Rough figures, taken from calculations and perturbed at random

monoclinic HfO2 in P21/c, Mg on Hf's site next to a vacancy of O by approximate HSE06 (remark: at or just beyond a band edge in HSE06) -> thermodynamic charge transition level (-2/-3) from the valence band 5.4 eV